a-In₀.₄₇Ga₀.₃₂Nb₀.₂₁O₁.₇₁ was studied in ML-r2SCAN+rVV10 (remark: a learned potential made the glass), where its density equals 5.9 g/cm³.
a-Hf₀.₄₂Zr₀.₃₁Al₀.₂₃La₀.₀₄O₁.₈₆₅ was studied in ML-r2SCAN+rVV10 (remark: a learned potential made the glass), where its density equals 6.9 g/cm³.